Machine-learning estimates, not calculations

α-Al2O3, C atom at an interstitial site paired with a Li interstitial by ML-estimated HSE06 -> binding energy of the 0 complex 1.21 eV
4H-SiC, I on C's site next to a vacancy of Si by ML-HSE06 -> binding energy (attraction positive) for I_C(+1) + v_Si(-1) → I_C–v_Si(0) 6.35 eV
α-quartz SiO2, 1NN complex of the Zr_Si substitutional defect with P occupying one O site by estimated HSE06 -> stabilization energy of the pair in P_O(0) + Zr_Si(0) → P_O–Zr_Si(0) 0.33 eV